Values estimated by a neural network for materials that may not exist:

Calculations on SiGe(100) contacted by ScPd with ML-r²SCAN with HSE06 band edges (remark: this method failed a lab check) yield a Schottky barrier height for holes of 0.65 eV.

With ML-r²SCAN with HSE06 band edges, we obtain for AlP(110) contacted by VSn2 (remark: this method failed a lab check) a Schottky barrier height for holes of 1.42 eV.

Calculations on MgGa2 on Ge(111) with ML-r²SCAN with HSE06 band edges (remark: this method failed a lab check) yield a Schottky barrier height for holes of 0.08 eV.

Calculations on diamond(100) contacted by CaSi with ML-r²SCAN with HSE06 band edges (remark: this method failed a lab check) yield a Schottky barrier height for holes of 1.17 eV.

With ML-r²SCAN with HSE06 band edges, we obtain for Ta2B on β-Ga2O3(001) (remark: this method failed a lab check) a Schottky barrier height for holes of 4.18 eV.

With ML-r²SCAN with HSE06 band edges, we obtain for AlN(0001) contacted by ZrCr2 (remark: this method failed a lab check) a Schottky barrier height for holes of 3.00 eV.

With ML-r²SCAN with HSE06 band edges, we obtain for N-terminated diamond(100) contacted by YIn3 (remark: this method failed a lab check) a Schottky barrier height for holes of 1.97 eV.

Calculations on 4H-SiC(000-1) contacted by RhSn with ML-r²SCAN with HSE06 band edges (remark: this method failed a lab check) yield a Schottky barrier height for holes of 1.81 eV.